Estimated by a model fitted to DFT

With surrogate r2SCAN+rVV10, we obtain for Nb6C5(110) [C2/m]/La2O2S(0001) [P-3m1] (remark: this method failed a lab check: work of separation) a separation work of 1.82 J/m².
With surrogate r2SCAN+rVV10, we obtain for Ir(111)/Zr-terminated Zr2SnC(0001) (remark: this method has passed no lab check, and failed one on pairs that react) an ideal work of separation (W_sep) of 5.63 J/m².
Calculations on Cu(001)/ZnF2(100) with surrogate r2SCAN+rVV10 (remark: this method has passed no lab check, and failed one on pairs that react) yield an ideal work of separation (W_sep) of 0.57 J/m².
Calculations on Pnma YF3(101) on Fm-3m Li2S(111) with surrogate r2SCAN+rVV10 yield a separation work of 0.71 J/m².
With surrogate r2SCAN+rVV10, we obtain for PdTe2(0001) [P-3m1]/CaAgP(10-10) [P-62m] (remark: this method failed a lab check: work of separation) a separation work of 1.34 J/m².
Calculations on TaN(10-10) [P-6m2]/YAlO3(100) [Pnma] with surrogate r2SCAN+rVV10 (remark: this method failed a lab check: work of separation) yield a separation work of 1.39 J/m².
Calculations on Pd(111)/N-terminated ε-TaN-type TaN(11−21) with surrogate r2SCAN+rVV10 (remark: this method has passed no lab check, and failed one on pairs that react) yield an ideal work of separation (W_sep) of 3.14 J/m².
With surrogate r2SCAN+rVV10, we obtain for Al3Sc(111)/Ca-terminated CaTiO3(010) (remark: this method failed a lab check: a work of adhesion's change between two substrates) an ideal work of separation (W_sep) of 1.12 J/m².
Calculations on P6/mmm NbAu2(10-10) on I4mm BaSrTi2O6(100) [perovskite (110)] with surrogate r2SCAN+rVV10 (remark: this method failed a lab check: work of separation) yield a separation work of 2.21 J/m².
With surrogate r2SCAN+rVV10, we obtain for CsBr(110) [Pm-3m]/NdAlO3(10-14) [R-3c] a separation work of 0.48 J/m².
With surrogate r2SCAN+rVV10, we obtain for Ag2SiO3(011) [P2_12_12_1]/NaI(110) [Fm-3m] a separation work of 1.1 J/m².
With surrogate r2SCAN+rVV10, we obtain for SrMg(111) [Pm-3m]/SrY2O4(100) [Pnma] (remark: this method failed a lab check: work of separation) a separation work of 1.22 J/m².
With surrogate r2SCAN+rVV10, we obtain for MgCu2(110) [Fd-3m]/Pt(100) [Fm-3m] a separation work of 4.27 J/m².
With surrogate r2SCAN+rVV10, we obtain for RuO2(100) [P4_2/mnm]/Co2MnSn(100) [Fm-3m] a separation work of 3.51 J/m².
Calculations on Rh2P(111) [Fm-3m]/YB6(111) [Pm-3m] with surrogate r2SCAN+rVV10 yield a separation work of 2.18 J/m².
With surrogate r2SCAN+rVV10, we obtain for LiRhO2(10-14) [R-3m]/Y6WO12(11-20) [R-3] a separation work of 1.37 J/m².
With surrogate r2SCAN+rVV10, we obtain for Pm-3m TbMg(100) on Pm-3m K3AuO(110) (remark: this method failed a lab check: work of separation) a separation work of 1.13 J/m².
With surrogate r2SCAN+rVV10, we obtain for TaRu(101) [P4/mmm]/CaTe(100) [Fm-3m] (remark: this method failed a lab check: work of separation) a separation work of 1.49 J/m².
Calculations on YIr2(110) [Fd-3m]/MgSe(100) [Fm-3m] with surrogate r2SCAN+rVV10 (remark: this method failed a lab check: work of separation) yield a separation work of 1.79 J/m².
With surrogate r2SCAN+rVV10, we obtain for I4/mmm In(001) on P63/mmc Zn(0001) a separation work of 0.99 J/m².
With surrogate r2SCAN+rVV10, we obtain for P63/mmc MnBi(10-10) on I-42d CuInSe2(110) (remark: this method failed a lab check: work of separation) a separation work of 1.08 J/m².
Calculations on NiS(02-21) [R3m]/Ni2Si(101) [Pnma] with surrogate r2SCAN+rVV10 yield a separation work of 2.25 J/m².
Calculations on Fm-3m LaTe(100) on I-4 Ni3P(110) with surrogate r2SCAN+rVV10 yield a separation work of 1.9 J/m².
With surrogate r2SCAN+rVV10, we obtain for C(0001) [P6_3/mmc]/In4Se3(010) [Pnnm] (remark: this method failed a lab check: work of separation) a separation work of 0.2 J/m².